Estimates from a network trained on simulations for possibly hypothetical materials

Within ML-DFT-r2SCAN, C8La (No. 191) is found to have an imaginary part of the interband dielectric function at 3 eV of 1.57. Within ML-DFT-r2SCAN, Au2Hf3Sb3 (No. 189) is found to have an imaginary part of the interband dielectric function at 3 eV of 16.8. AlHf3N4 (No. 221) was studied in ML-DFT-r2SCAN, where its imaginary part of the interband dielectric function at 3 eV equals 1.70. NbPdS3 (No. 6) was studied in ML-r²SCAN+rVV10, where its imaginary part of the interband dielectric function at 3 eV equals 10.0. Within ML-DFT-r2SCAN, CoMoNiSc (No. 216) is found to have an imaginary part of the interband dielectric function at 3 eV of 19.6. AsPb2Ti6 (No. 189) was studied in ML-DFT-r2SCAN, where its imaginary part of the interband dielectric function at 3 eV equals 16.2. PtTi2W6 (No. 12) was studied in ML-DFT-r2SCAN, where its imaginary part of the interband dielectric function at 3 eV equals 20.3. Within ML-DFT-r2SCAN, Hf3SiC (Cmcm) is found to have an imaginary part of the interband dielectric function at 3 eV of 12.7. FeMgNb2 (No. 123) was studied in ML-DFT-r2SCAN, where its imaginary part of the interband dielectric function at 3 eV equals 19.4. Within ML-DFT-r2SCAN, Al2IrRuY (No. 119) is found to have an imaginary part of the interband dielectric function at 3 eV of 11.5. Sc2AlZn2O5 (Pc) was studied in ML-DFT-r2SCAN, where its imaginary part of the interband dielectric function at 3 eV equals 1.57. CrPt6 (No. 63) was studied in ML-DFT-r2SCAN, where its imaginary part of the interband dielectric function at 3 eV equals 14.0. LaMnRhGe (F-43m) was studied in ML-DFT-r2SCAN, where its imaginary part of the interband dielectric function at 3 eV equals 14.0. Within ML-DFT-r2SCAN, Ca7GaMg14MnSr2 (No. 189) is found to have an imaginary part of the interband dielectric function at 3 eV of 5.01. Mg2Sc2Sr (No. 139) was studied in ML-DFT-r2SCAN, where its imaginary part of the interband dielectric function at 3 eV equals 6.79. B24Ba3La (No. 215) was studied in ML-DFT-r2SCAN, where its imaginary part of the interband dielectric function at 3 eV equals 6.21. Within ML-DFT-r2SCAN, InPt2Sn4 (No. 166) is found to have an imaginary part of the interband dielectric function at 3 eV of 14.1. Within ML-DFT-r2SCAN, Mg3Mo2Sc2 (No. 65) is found to have an imaginary part of the interband dielectric function at 3 eV of 12.9. Al2In2RhY3Zn (No. 38) was studied in ML-DFT-r2SCAN, where its imaginary part of the interband dielectric function at 3 eV equals 13.8. In5As4P (I4/mmm) was studied in ML-DFT-r2SCAN, where its imaginary part of the interband dielectric function at 3 eV equals 21.6. Bi2Ca6Cr (No. 189) was studied in ML-DFT-r2SCAN, where its imaginary part of the interband dielectric function at 3 eV equals 9.1. Within ML-DFT-r2SCAN, MnCu7 (Fm-3m) is found to have an imaginary part of the interband dielectric function at 3 eV of 9.1. Within ML-DFT-r2SCAN, Ga9Ni16Rh3Ti14 (No. 13) is found to have an imaginary part of the interband dielectric function at 3 eV of 21.5. Hf2Rh2Ti (No. 71) was studied in ML-DFT-r2SCAN, where its imaginary part of the interband dielectric function at 3 eV equals 15.3.